Estimates for ideal, clean interfaces

Task: estimate the ML-predicted r²SCAN+rVV10 result for cubic ScPd₃(111)/rhombohedral SrNiF₆(11-20) (remark: this method failed a lab check: work of separation).
Answer: work of separation (WoS) 3 J m-2